Machine-learning estimates, not calculations

Crystal; Method; Work of interfacial separation [J/m²]
NaN3(01-12) [R-3m]/RbF(100) [Fm-3m]; ML-estimated r2SCAN+rVV10; 0.24